crystal & symmetry & case & functional & remark & result \\
\hline
Mg2Al3CrO8 & R-3m & - & ML-r2SCAN+U and HSE06 & - & high-frequency dielectric constant ε_∞ 3.14 \\
amorphous Se65Si35 & - & - & ML-r2SCAN+D3 & a learned potential made the glass & predicted bandgap without tail states 2.41 eV \\
fcc Cu (111) covered by tetragonal MgF2 (100), fit 4 & - & - & ML-r2SCAN+rVV10 & this method failed a lab check & separation work 0.59 J/m2 \\
amorphous H22Ni78 (1.605 g/cc) & - & - & ML-r2SCAN+rVV10 & a learned potential made the glass & Young's modulus (Y) 96 GPa \\
ScAl3N4(01-11) slab & P3m1 & from the bulk band edges & ML-HSE06 hybrid DFT & - & IP 5.61 eV \\
CaZr(PO4)2 & C2/m & - & ML-DFT-LDA & - & static relative permittivity 12.2 \\
Na2Li2HfTaN4 & Immm & - & ML-r2SCAN, quasi-harmonic to first order & - & average linear CTE at 300 K (r2SCAN) 14.7 10⁻⁶/K \\
6H-SiC (0001)–HfGe2 interface & - & - & ML-r2SCAN meta-GGA & - & interface energy 1.50 J/m2 \\
V3Pd on Ge(111) & - & - & ML-r2SCAN meta-GGA & - & interface energy 0.33 J/m2 \\
Na (110)/wolframite-type ZnWO4 (010) stack & - & - & ML-r2SCAN+rVV10 & this method failed a lab check & ideal work of separation (W_sep) 0.86 J/m2 \\
Si (100)–Er5Si3 interface, with Ga segregation & - & - & ML-r2SCAN meta-GGA & - & interface energy 0.48 J/m2 \\
LiP3H2 & R32 & - & ML-HSE06 hybrid DFT & - & predicted band gap E_g 2.54 eV \\
tetragonal SnO2 (110) covered by cubic Li2Te (111) & - & - & ML-r2SCAN+rVV10 & this method failed a lab check & separation work 0.84 J/m2 \\
1L-MoSe2 in contact with Td-MoTe2 & - & - & ML-r2SCAN+rVV10 & - & unrelaxed W_sep 0.27 J/m2 \\
AlGaGeAs4 & C2221 & - & ML-r2SCAN and r2SCAN+rVV10 & - & high-frequency dielectric constant ε_∞ 13.0 \\
Ra3SiO5 & I4/mcm & La-on-Ra substitution (LaRa), Δμ at the growth limit of lowest defect ΔH_f & ML-r2SCAN with HSE06 band edges & further charges may be stable & defect formation energy with E_F halfway between the VBM and CBM -0.58 eV \\
Li2ScAlCd2F12 & P-1 & - & ML-r2SCAN and r2SCAN+rVV10 & - & high-frequency dielectric constant ε_∞ 2.26 \\
Zn2Sn2As3P & C2 & Li on Zn's site & ML-HSE06 hybrid DFT & further charges may be stable & trap level E_t − E_v (0/-1) 0.01 eV \\
Hf3In/a-SiO2 interface & - & - & ML-r2SCAN meta-GGA & a learned potential made the glass; this method failed a lab check & effective gate work function φ_m,eff 3.93 eV \\
SrNb6O16(100) slab & Cm & - & ML-r2SCAN meta-GGA & - & IP 6.65 eV \\
NaLiZnSe2 & P3m1 & - & ML-r2SCAN meta-GGA & - & m_h* 0.95 m_0 \\
amorphous Sn0.6Al0.4O1.8 on GaN & - & - & ML-r2SCAN with hybrid band edges & a learned potential made the glass; this method failed a lab check & conduction band discontinuity (barrier for electrons) -0.41 eV \\
CaSc2In3Au3 & P-62m & - & ML-r2SCAN meta-GGA & - & free-carrier plasma frequency 3.31 eV \\
non-crystalline B15.6Si13.8Al7.8O62.8 & - & - & ML-r2SCAN meta-GGA & a learned potential made the glass & DC dielectric constant 4.14 \\
Cu4Si3O10 & I41/amd & - & ML-r2SCAN+U & - & modulus of rigidity (G) 46.1 GPa \\
GaN (0001)–TiSi2 interface & - & - & ML-r2SCAN meta-GGA & - & interface energy 0.84 J/m2 \\
β-(AlxGa1−x)2O3 (x = 0.375)/β-(AlxGa1−x)2O3 (x = 0.75) interface grown on β-In0.25Ga1.75O3(−201) & - & - & an ML model of a dielectric-dependent hybrid with spin–orbit coupling & this method failed a lab check & E_c(β-Al1.5Ga0.5O3) - E_c(β-Al0.75Ga1.25O3) 0.61 eV \\
Ba4RhZn & C2/c & - & ML-r2SCAN meta-GGA & - & free-carrier plasma frequency 1.86 eV \\
KSr7Ta5Ti3Co4O26 & I4/mmm & neutral O vacancy, O-rich & ML-r2SCAN meta-GGA & - & formation energy 5.89 eV \\
1L-BiOCl in contact with Sn (101) & - & - & ML-r2SCAN+rVV10 & - & unrelaxed W_sep 0.25 J/m2 \\
AlP (110)–Mo2B interface & - & - & ML-r2SCAN meta-GGA & - & interface energy 1.68 J/m2 \\
Y6MoO12 & R-3 & - & ML-HSE06 hybrid DFT & - & ΔE_f -3.38 eV/atom \\